Properties predicted by machine learning for possibly hypothetical materials.

According to ML-HSE06 hybrid DFT, a Ho-for-Ca substitution in Sr6CaZr(BO3)6 [R-3] (remark: further charges may be stable; 4f levels left out) has a transition level above valence band (+1/0) of 4.88 eV.